Estimates, from a fitted model

For each compound: ML-estimated band gap [eV]; ML-estimated Debye temperature [K]
Fe4Ge3O12SeZn3, 2.57, 389
Rb2SnTe4Zn, 1.24, 142
CuLiS3Yb, 1.47, 271
KMgP0.64V0.36O4, 3.70, 445
B0.02Si0.98, 1.07, 608
La2NiO6P, 3.49, 446
Al0.15In0.85As, 0.71, 254
NaYb0.9In0.1S2, 2.52, 275
Be7GeN6, 4.33, 1085
C2I5LiO7Te3, 2.26, 160
Cu0.9Ag0.1In5S8, 1.35, 258
TaTl2AgSe4, 1.69, 112
Ba2HgS3, 2.43, 203
Ag0.05I3Na0.95O13V2, 2.26, 292
BeP2, 1.70, 675
As2Br3Hg3Tl, 1.74, 123
BiOCl0.09I0.91, 1.74, 149
NaS6Sb, 2.16, 205
H3I3TeTi, 1.71, 143
Hg2ZnO3, 2.15, 180
Eu1.6Pr0.4O3, 3.60, 360
N2ZnZr, 2.52, 491
Sb2H20WC6Cl8, 2.88, 182
As2O12Se3, 4.61, 328
Ni2Ti0.4Zr0.6S4, 0.51, 360
Bi1.9Cr0.1N4O13, 3.08, 231
Be3Cd9As8, 0.64, 219
AsS4Sb, 1.97, 205
RbCuBr3, 1.73, 136
Tl2Te0.85Sn0.15I6, 1.46, 103
C2MnO2, 3.39, 414
Y2S2Se0.04Te0.96, 2.27, 250